At the ML-r2SCAN+rVV10 level, bilayer AlSiTe3 (remark: this method failed a lab check) shows a work of adhesion (W_ad) of 0.246 J m⁻². According to ML-r2SCAN+rVV10, bilayer Cr3Te4 (remark: this method failed a lab check) has a work of adhesion (W_ad) of 0.390 J m⁻².